Estimates for ideal, clean interfaces

{"formula": "Ta(100) on an orthorhombic SrZrO3(001) substrate", "xc": "ML-predicted r2SCAN+rVV10", "remark": "this method failed a lab check: work of separation", "ideal work of separation [J/m²]": 2.4}
{"formula": "Ba3V2O8(0001) on an InF3(0001) substrate", "xc": "ML-predicted r2SCAN+rVV10", "ideal work of separation [J/m²]": 0.5}
{"formula": "PdGa(100) on a SrZnF4(001) substrate", "xc": "ML-predicted r2SCAN+rVV10", "remark": "this method failed a lab check: work of separation", "ideal work of separation [J/m²]": 0.5}
{"formula": "NbGa3(101) on a CaSc2O4(100) substrate", "xc": "ML-predicted r2SCAN+rVV10", "remark": "this method failed a lab check: work of separation", "ideal work of separation [J/m²]": 0.9}
{"formula": "CoGa3(111) on a SrSn(010) substrate", "xc": "ML-predicted r2SCAN+rVV10", "ideal work of separation [J/m²]": 1.2}
{"formula": "Sc(0001) on Mo2C(110) (ζ-Fe2N structure)", "xc": "ML-predicted r2SCAN+rVV10", "remark": "this method has passed no lab check, and failed one on pairs that react", "ideal work of separation [J/m²]": 4}
{"formula": "Pm-3m HoHg(111) on F-43m GaSb(110)", "xc": "ML-predicted r2SCAN+rVV10", "remark": "this method failed a lab check: work of separation", "ideal work of separation [J/m²]": 1.9}
{"formula": "Fm-3m K2O(111) on Cmc21 BaZnF4(110)", "xc": "ML-predicted r2SCAN+rVV10", "ideal work of separation [J/m²]": 0.6}
{"formula": "NbTe2(20-1) on a SiS2(100) substrate", "xc": "ML-predicted r2SCAN+rVV10", "remark": "this method failed a lab check: work of separation", "ideal work of separation [J/m²]": 0.2}
{"formula": "Pt(100) on a ScRh3(110) substrate", "xc": "ML-predicted r2SCAN+rVV10", "ideal work of separation [J/m²]": 4.7}
{"formula": "Pm-3m CuAu3(110) on P63/mmc Sm(0001)", "xc": "ML-predicted r2SCAN+rVV10", "ideal work of separation [J/m²]": 3.3}
{"formula": "Cu3Au(100) on an AuZn(111) substrate", "xc": "ML-predicted r2SCAN+rVV10", "ideal work of separation [J/m²]": 3}
{"formula": "CaAg(010) on an Al4CO4(010) substrate", "xc": "ML-predicted r2SCAN+rVV10", "remark": "this method failed a lab check: work of separation", "ideal work of separation [J/m²]": 0.9}
{"formula": "Ti2GaC(0001) on a NaCl(100) substrate", "xc": "ML-predicted r2SCAN+rVV10", "remark": "this method failed a lab check: work of separation", "ideal work of separation [J/m²]": 0.7}
{"formula": "La2O2S(01-11) on a ZnF2(100) substrate", "xc": "ML-predicted r2SCAN+rVV10", "ideal work of separation [J/m²]": 0.8}
{"formula": "Im-3m V(110) on P63/mmc SrCuAs(11-20)", "xc": "ML-predicted r2SCAN+rVV10", "remark": "this method failed a lab check: work of separation", "ideal work of separation [J/m²]": 2.4}
{"formula": "RuAl(110) coating on cubic perovskite-type SrMoO3(110)", "xc": "ML-predicted r2SCAN+rVV10", "remark": "this method has passed no lab check, and failed one on pairs that react", "ideal work of separation [J/m²]": 2.1}
{"formula": "α-W(100) on a TbTe(100) substrate", "xc": "ML-predicted r2SCAN+rVV10", "ideal work of separation [J/m²]": 2.7}
{"formula": "Sr(001) on SrF2(110) (fluorite structure)", "xc": "ML-predicted r2SCAN+rVV10", "remark": "this method failed a lab check: a work of adhesion's change between two substrates", "ideal work of separation [J/m²]": 0.5}
{"formula": "In(101) coating on rock salt-type MgO(001)", "xc": "ML-predicted r2SCAN+rVV10", "remark": "this method failed a lab check: a work of adhesion's change between two substrates", "ideal work of separation [J/m²]": 0.4}
{"formula": "Fm-3m VN(100) on Pm-3m NdB6(111)", "xc": "ML-predicted r2SCAN+rVV10", "ideal work of separation [J/m²]": 1.4}
{"formula": "NiAl(110) on a Mo3B2(100) substrate", "xc": "ML-predicted r2SCAN+rVV10", "ideal work of separation [J/m²]": 3.7}
{"formula": "V2AlC(0001) on a Ti3InN(100) substrate", "xc": "ML-predicted r2SCAN+rVV10", "ideal work of separation [J/m²]": 4.3}
{"formula": "Yb(100) on a Be2C(111) substrate", "xc": "ML-predicted r2SCAN+rVV10", "remark": "this method failed a lab check: work of separation", "ideal work of separation [J/m²]": 0.9}
{"formula": "Mo2C(010) on a Rh2O3(001) substrate", "xc": "ML-predicted r2SCAN+rVV10", "remark": "this method failed a lab check: work of separation", "ideal work of separation [J/m²]": 4}
{"formula": "CoSi2(110) on an AlB2-type YSi2(10-10) substrate", "xc": "ML-predicted r2SCAN+rVV10", "ideal work of separation [J/m²]": 2.2}
{"formula": "P4/mbm Nb3B2(100) on P63/mmc Tm(10-10)", "xc": "ML-predicted r2SCAN+rVV10", "ideal work of separation [J/m²]": 3.6}
{"formula": "Sr(001) coating on B-terminated aluminium diboride-type TiB2(0001)", "xc": "ML-predicted r2SCAN+rVV10", "remark": "this method has passed no lab check, and failed one on pairs that react", "ideal work of separation [J/m²]": 3}
{"formula": "Au(100) on an InGaSb2(001) [zincblende (100)] substrate", "xc": "ML-predicted r2SCAN+rVV10", "remark": "this method failed a lab check: work of separation", "ideal work of separation [J/m²]": 1.4}
{"formula": "NiAl(110) coating on rock salt-type LiF(001)", "xc": "ML-predicted r2SCAN+rVV10", "remark": "this method failed a lab check: a work of adhesion's change between two substrates", "ideal work of separation [J/m²]": 0.4}
{"formula": "YGa2(0001) on a Ta(110) substrate", "xc": "ML-predicted r2SCAN+rVV10", "ideal work of separation [J/m²]": 3.4}
{"formula": "PtIn2(110) on a RbO(011) substrate", "xc": "ML-predicted r2SCAN+rVV10", "remark": "this method failed a lab check: work of separation", "ideal work of separation [J/m²]": 0.5}